Estimated by a model fitted to DFT

estimated r2SCAN+rVV10 run on P6/mmm NbAu2(11-20) on I-43d Cu15Si4(110) finished: ideal work of separation (W_sep) = 3.33 J m⁻²
estimated r2SCAN+rVV10 run on Pm-3m Sr3BiN(110) on P21/c As2Se3(010) finished: ideal work of separation (W_sep) = 0.91 J m⁻²
estimated r2SCAN+rVV10 run on Fm-3m Co2FeAl(111) on P63/mmc Ti(0001) finished: ideal work of separation (W_sep) = 5.33 J m⁻²
estimated r2SCAN+rVV10 run on film of cubic Sr3SnO(100) on cubic V3Sb(111) finished: ideal work of separation (W_sep) = 1.94 J m⁻²
estimated r2SCAN+rVV10 run on Pm-3m Ti3AlC(100) on I-4 Cu2ZnGeTe4(001) (remark: this method failed a lab check: work of separation) finished: ideal work of separation (W_sep) = 2.4 J m⁻²
estimated r2SCAN+rVV10 run on R3m RbIO3(11-20) on R-3m NaRhO2(0001) finished: ideal work of separation (W_sep) = 0.82 J m⁻²
estimated r2SCAN+rVV10 run on film of tetragonal OsAl2(001) on orthorhombic Ag2SiO3(001) finished: ideal work of separation (W_sep) = 2.79 J m⁻²
estimated r2SCAN+rVV10 run on film of triclinic Te3SeO8(001) on monoclinic MgV2O6(001) finished: ideal work of separation (W_sep) = 0.58 J m⁻²
estimated r2SCAN+rVV10 run on film of cubic Rh(110) on hexagonal WS2(0001) (remark: this method failed a lab check: work of separation) finished: ideal work of separation (W_sep) = 1.67 J m⁻²
estimated r2SCAN+rVV10 run on film of orthorhombic NiFe2O4(100) [spinel (110)] on cubic SrZrO3(110) finished: ideal work of separation (W_sep) = 3.13 J m⁻²
estimated r2SCAN+rVV10 run on film of hexagonal LaGa2(0001) on orthorhombic ZnAs(100) (remark: this method failed a lab check: work of separation) finished: ideal work of separation (W_sep) = 2.31 J m⁻²
estimated r2SCAN+rVV10 run on film of rhombohedral Ti8C5(01-12) on cubic ScS(100) finished: ideal work of separation (W_sep) = 1.42 J m⁻²
estimated r2SCAN+rVV10 run on film of hexagonal Dy(0001) on rhombohedral KTbS2(10-14) (remark: this method failed a lab check: work of separation) finished: ideal work of separation (W_sep) = 1.44 J m⁻²
estimated r2SCAN+rVV10 run on film of cubic TbHg(100) on hexagonal Mg(0001) finished: ideal work of separation (W_sep) = 1.65 J m⁻²
estimated r2SCAN+rVV10 run on film of cubic CoSi(100) on tetragonal Cu2ZnGeTe4(001) (remark: this method failed a lab check: work of separation) finished: ideal work of separation (W_sep) = 1.8 J m⁻²
estimated r2SCAN+rVV10 run on film of tetragonal CaMoO4(101) on rhombohedral CuInO2(11-20) finished: ideal work of separation (W_sep) = 1.01 J m⁻²